Estimated by a model fitted to DFT

o-HfO2 in Pca21, Lu_Hf-Mn_i pair by surrogate HSE06 => binding energy (positive if they attract) (Fermi level at the host's own trapped hole's level) 0.72 eV
m-ZrO2, Zn on the Zr sublattice and the Cu-on-Zr substitution side by side by ML-estimated HSE06 => complex binding energy for total charge -1 1.19 eV
wurtzite GaN, complex of a Cu atom occupying a Ga site and a Fe atom at an interstitial site by surrogate HSE06 => binding energy (positive if they attract) (Cu_Ga(-1) + Fe_i(+2) → Cu_Ga–Fe_i(+1)) 2.47 eV
diamond cubic Si in Fd-3m, V_Si-Fe_i complex by ML-HSE06 => binding energy when E_F lies at mid-gap 1.96 eV
3C-SiC, complex of one Cl atom in place of a host C atom and Sn at a site normally held by C at nearest-neighbour separation by ML-predicted HSE06 => energy lowering upon pairing, Cl_C(+3) + Sn_C(0) → Cl_C–Sn_C(+3) 0.03 eV